At the ML-r²SCAN level, a (0001) slab of Al3 In3 Sc2 Te12 (space group P312, no. 149) shows a surface formation energy of 0.04 J m-2.

According to ML-r²SCAN, a (116) slab of N1 Pt7 W1 (space group I-4m2, no. 119) has a surface formation energy of 1.66 J m-2.

According to ML-LDA, the (210) surface of Ti2TaBi (space group P42/mmc) has a surface formation energy of 1.77 J m-2.

At the ML-r²SCAN level, a (201) slab of Nb3 P1 (space group P42/n, no. 86) shows a surface formation energy of 2.31 J m-2.

At the ML-r²SCAN level, a (10-11) slab of Nb4AlC3 MAX phase shows a surface formation energy of 2.39 J m-2.

At the ML-r²SCAN level, a (211) slab of Co1 In11 Ti1 Zn4 (space group Pmn21, no. 31) shows a surface formation energy of 0.69 J m-2.

According to ML-r2SCAN+rVV10, a (001) slab of Lu1 Se2 (space group C2/m, no. 12) has a surface formation energy of 0.41 J m-2.

According to ML-r²SCAN, a (211) slab of Cr1 Mo2 Ti1 (space group Fm-3m, no. 225) has a surface formation energy of 2.75 J m-2.

According to ML-PBEsol, the (100) surface of Al2Ti2O7 (space group P1) has a surface formation energy of 1.15 J m-2.

According to ML-r2SCAN+D4, the (01-15) surface of Lu4O3 (space group R-3m) has a surface formation energy of 1.15 J m-2.

According to ML-r²SCAN, a (10-10) slab of Ag3 Cd2 Hg4 In3 Se12 (space group P-6m2, no. 187) has a surface formation energy of 0.25 J m-2.

At the ML-r²SCAN level, the (110) surface of Tm4Pd7Ga6 (space group Im-3m) shows a surface formation energy of 1.51 J m-2.